HfZr3GaN3 (Pm-3m) by ML-DFT-r2SCAN → universal elastic anisotropy index 0.248
SnCaAl2Si (Imm2) by ML-DFT-r2SCAN → universal elastic anisotropy index 0.74
U3Mn7Ni5B3N2 (P-4) by ML-DFT-r2SCAN → universal elastic anisotropy index 0.067
La4PdPSe2 (P2/m) by ML-r2SCAN+rVV10 → universal elastic anisotropy index 0.85
LaDySe3 (Pnma) by ML-r2SCAN+rVV10 → universal elastic anisotropy index 0.32
Cr13O15 (P-1) by ML-r2SCAN+U → universal elastic anisotropy index 0.55
Ba2Te2O5 (P-1) by ML-r2SCAN+rVV10 → universal elastic anisotropy index 2.00
Cs3TaS4 (Pnma) by ML-r2SCAN+rVV10 → universal elastic anisotropy index 0.44
Y2Mn5Ni3B2 (P6mm) by ML-DFT-r2SCAN → universal elastic anisotropy index 0.041
Ag3Al (Pm-3m) by ML-DFT-r2SCAN → universal elastic anisotropy index 5.5
Ti3Pr7 (C2/m) by ML-DFT-r2SCAN → universal elastic anisotropy index 0.74
Sc2W3Al4 (Pnma) by ML-DFT-r2SCAN → universal elastic anisotropy index 0.217
CaMgAuGa (P4/mbm) by ML-DFT-r2SCAN → universal elastic anisotropy index 1.07
LaNb4CdSn2Rh4 (P-6m2) by ML-DFT-r2SCAN → universal elastic anisotropy index 0.33
Cu25NiPdO26 (P1) by ML-r2SCAN+U → universal elastic anisotropy index 3.1
V2CoPd6 (Fmmm) by ML-DFT-r2SCAN → universal elastic anisotropy index 0.90
Y2Se2S (Immm) by ML-r2SCAN+rVV10 → universal elastic anisotropy index 1.66
K6FeSb5S12 (P21/c) by ML-r2SCAN+rVV10 → universal elastic anisotropy index 0.57
TaV3O10 (P-4m2) by ML-r2SCAN+U+rVV10 → universal elastic anisotropy index 4.0
Cs7Pr7P2Pb2Se20 (P3) by ML-r2SCAN+rVV10 → universal elastic anisotropy index 0.35
PrYbS3 (Cm) by ML-DFT-r2SCAN → universal elastic anisotropy index 0.36
GeS2 (P-4m2) by ML-r2SCAN+rVV10 → universal elastic anisotropy index 6.4
Sc5SnGe (P4/mmm) by ML-DFT-r2SCAN → universal elastic anisotropy index 0.43
NiIrSe6 (R-3) by ML-r2SCAN+rVV10 → universal elastic anisotropy index 1.04